{"formula": "C22H16Cd3N30S6", "sg": "P-1", "xc": "ML-r2SCAN+rVV10", "hole mass [m_e]": 14.4}
{"formula": "CuBi2AsO6", "sg": "C2/c", "xc": "ML-r²SCAN", "hole mass [m_e]": 5.7}
{"formula": "ThZr2O6", "sg": "C2/c", "xc": "ML-r²SCAN", "hole mass [m_e]": 2.83}
{"formula": "LiPdSn2F11", "sg": "R-3m", "xc": "ML-r²SCAN", "hole mass [m_e]": 24.5}
{"formula": "AgZrO(AsO4)", "sg": "P-3m1", "xc": "ML-r²SCAN", "hole mass [m_e]": 8.6}
{"formula": "K16Li8BiRh7I48", "sg": "P-1", "xc": "ML-r2SCAN+rVV10", "hole mass [m_e]": 5.5}
{"formula": "Li4RhSbO6", "sg": "C2", "xc": "ML-r²SCAN", "hole mass [m_e]": 5.7}
{"formula": "La3MnAlS7", "sg": "P6_3", "xc": "ML-r²SCAN", "hole mass [m_e]": 3.4}
{"formula": "K2TiPoS2", "sg": "Cmcm", "xc": "ML-r2SCAN+rVV10", "hole mass [m_e]": 0.59}
{"formula": "Cs12NaTi4Co3O20", "sg": "P6_3/m", "xc": "ML-r2SCAN+U", "hole mass [m_e]": 24.1}
{"formula": "C5H8Cl3MnBO", "sg": "P2_1/c", "xc": "ML-r2SCAN+rVV10", "hole mass [m_e]": 20.7}
{"formula": "KEuBeF6", "sg": "P2_1/m", "xc": "ML-r²SCAN", "hole mass [m_e]": 29.3}
{"formula": "CsKPdSb2", "sg": "Cmcm", "xc": "ML-r2SCAN+rVV10", "hole mass [m_e]": 1.05}
{"formula": "nickel metavanadate", "sg": "P-31m", "xc": "ML-r2SCAN+U", "hole mass [m_e]": 2.44}
{"formula": "Ba2Sr2ZnTiSb2O12", "sg": "P-1", "xc": "ML-r2SCAN+rVV10", "hole mass [m_e]": 1.82}
{"formula": "MoAs2S2", "sg": "R3m", "xc": "ML-HSE06 with spin-orbit coupling where it matters, averaged at 300 K, over all directions", "mean hole mass in HSE06 [mₑ]": 0.76}
{"formula": "LiMgFeCr2NbO8", "sg": "C2/m", "xc": "ML-r²SCAN", "hole mass [m_e]": 17.8}
{"formula": "C3H4Cl2CuN2S", "sg": "P2_1/c", "xc": "ML-r2SCAN+rVV10", "hole mass [m_e]": 9.1}
{"formula": "NaIn2GaAs4", "sg": "P-1", "xc": "ML-HSE06 with spin-orbit coupling where it matters, averaged at 300 K, over all directions", "mean hole mass in HSE06 [mₑ]": 0.46}
{"formula": "MnPdO6", "sg": "P1", "xc": "ML-r2SCAN+rVV10", "hole mass [m_e]": 7.4}
{"formula": "Ca9B4SbH14Br8", "sg": "P-1", "xc": "ML-r2SCAN+rVV10", "hole mass [m_e]": 8.0}
{"formula": "Cr5H5CuIN3O", "sg": "C2/c", "xc": "ML-r2SCAN+rVV10", "hole mass [m_e]": 4.9}
{"formula": "samarium(III) sulfide", "sg": "Fddd", "xc": "ML-r2SCAN+rVV10", "hole mass [m_e]": 1.24}
{"formula": "AcGaO3", "sg": "R-3c", "xc": "ML-r²SCAN", "hole mass [m_e]": 1.72}